Output of a DFT surrogate for known or invented materials (not simulated directly):

1. Sr8V6WO21 [C2, #5]: ML-HSE electronic permittivity 5.74
2. Sr3In2WO9 [P-1, #2]: ML-r²SCAN electronic permittivity 4.23
3. TiIrSb [F-43m, #216]: ML-r²SCAN electronic permittivity 16.3
4. Ba2Y2S5 [Cmcm, #63]: ML-r²SCAN electronic permittivity 5.26
5. CsWOBr4 [C2, #5]: ML-r²SCAN electronic permittivity by r2SCAN 4.01
6. ZnGa2S4 [Imma]: ML-HSE electronic permittivity 6.52
7. BeIn2S4 [Fd-3m, #227]: ML-r²SCAN electronic permittivity 6.71
8. AgCuO [Cmme, #67]: ML-PBEsol+U, on the structure from r2SCAN+U electronic permittivity 8.6
9. Gd3BiO6 [C2/m]: ML-r2SCAN+U and HSE06 electronic permittivity 4.54
10. LiScMo2O8 [C2/c]: ML-r²SCAN electronic permittivity 4.70
11. Al9Sb5Te6 [Pmm2, #25]: ML-HSE electronic permittivity 8.2
12. La2MnFeO6 [P-1, #2]: ML-HSE electronic permittivity 5.46
13. K4MnF6 [R-3c]: ML-HSE electronic permittivity 1.96
14. As2Te2S [R-3m, #166]: ML-r2SCAN and r2SCAN+rVV10 electronic permittivity 28.7
15. La2InSbO7 [Imma, #74]: ML-HSE electronic permittivity 3.96
16. MnIn2Te3S [P1, #1]: ML-HSE electronic permittivity 7.30
17. Zn4Se3S [Pmn21, #31]: ML-HSEsol electronic permittivity 5.82
18. Pb3ZrO5 [P21/c, #14]: ML-r²SCAN electronic permittivity 5.49
19. BaSbAsF8 [C2/c, #15]: ML-HSE electronic permittivity 2.39
20. Ba2Se3 [P21/c, #14]: ML-r²SCAN electronic permittivity by r2SCAN 6.12
21. CaSeO3 [R3c, #161]: ML-r2SCAN+U and HSE06 electronic permittivity 3.06
22. VIn3Cu2F16 [C2/c, #15]: ML-HSE electronic permittivity 2.54
23. ScSbO4 [P-421m]: ML-HSE electronic permittivity 3.94
24. Fr2ZrAs2 [P-4m2]: ML-r²SCAN electronic permittivity 7.24
25. Rb2SrHgH6Pt2 [R-3m, #166]: ML-HSE electronic permittivity 4.61
26. TlHgSbTe3 [Cmc21, #36]: ML-r²SCAN electronic permittivity by r2SCAN 19.8
27. Pb2MnBr6 [C2/m, #12]: ML-r2SCAN+U and HSE06 electronic permittivity 4.38
28. CdBeTe2 [Cm, #8]: ML-r2SCAN and r2SCAN+rVV10 electronic permittivity 7.31
29. LiGaHf2O6 [Imm2, #44]: ML-r²SCAN electronic permittivity by r2SCAN 3.94
30. RbZn2AlTe4 [C2221]: ML-r²SCAN electronic permittivity by r2SCAN 6.43
31. TiGe15H64 [P1, #1]: ML-r²SCAN electronic permittivity by r2SCAN 2.75
32. Fe2V4O13 [C2/m, #12]: ML-r2SCAN+U electronic permittivity 5.53